Machine-learning estimates for real and hypothetical materials (not first-principles results):

Compound	Method	Remark	Effective work function [eV]
RuBe3 on a-ZrO2	ML-r²SCAN	a learned potential made the glass; this method failed a lab check	3.82